monoclinic Al₂CaBa₂P₄ (space group C2/m), barium-site potassium, at the chemical potential limit most favorable to the defect by ML-r2SCAN+rVV10 with HSE06 band edges (remark: further charges may be stable) => formation energy with the Fermi level at midgap 0.27 eV
H28C35N5Cl4O4 (space group P21/m), S on Cl's site by an ML model of the study of a defect (r2SCAN, against HSE06's band edges) (remark: further charges may be stable) => defect formation energy at mid-gap under the most favorable growth conditions 1.01 eV
Ra3SnO4 (space group I-42d), Rb on Ra's site, in the growth that favours it most by ML-r2SCAN with HSE06 band edges (remark: further charges may be stable) => formation energy with the Fermi level at midgap -0.25 eV
Ba2ZnN2 (space group I4/mmm), Al on N's site, in the growth that favours it most by ML-r2SCAN with HSE06 band edges (remark: further charges may be stable) => formation energy with the Fermi level at midgap 3.70 eV
GeO2 (space group Ia-3d), O vacancy, in the growth that favours it most by ML-r2SCAN with HSE06 band edges (remark: further charges may be stable) => formation energy with the Fermi level at midgap 0.87 eV
cubic Al₃ScN₄ (space group Pm3̄m), nitrogen-site carbon by an ML model of the study of a defect (r2SCAN, against HSE06's band edges) (remark: further charges may be stable) => defect formation energy at mid-gap under the most favorable growth conditions 0.86 eV
rhombohedral Al₂AcPrO₆ (space group R32), vacancy on the praseodymium sublattice, at the chemical potential limit most favorable to the defect by ML-r2SCAN with HSE06 band edges (remark: further charges may be stable) => formation energy with the Fermi level at midgap 0.26 eV
trigonal MgGeO₃ (space group P3̄1c), oxygen-site fluorine, at the chemical potential limit most favorable to the defect by ML-r2SCAN with HSE06 band edges (remark: further charges may be stable) => formation energy with the Fermi level at midgap 0.34 eV
Ba3InSe4Br (space group I4/mcm), interstitial H, in the growth that favours it most by ML-r2SCAN+rVV10 with HSE06 band edges (remark: further charges may be stable) => formation energy with the Fermi level at midgap 1.63 eV
rhombohedral In₆TeO₁₂ (space group R3̄), oxygen-site fluorine, at the chemical potential limit most favorable to the defect by ML-r2SCAN with HSE06 band edges (remark: further charges may be stable) => formation energy with the Fermi level at midgap -0.93 eV
tetragonal MgY₂Te₄ (space group P4₂), vacancy on the tellurium sublattice by an ML model of the study of a defect (r2SCAN+rVV10, against HSE06's band edges) (remark: further charges may be stable) => defect formation energy at mid-gap under the most favorable growth conditions 1.42 eV
monoclinic C₁₅H₁₂ClN₃O₅ (space group P2₁), nitrogen interstitial, at the chemical potential limit most favorable to the defect by ML-r2SCAN with HSE06 band edges (remark: further charges may be stable) => formation energy with the Fermi level at midgap 2.71 eV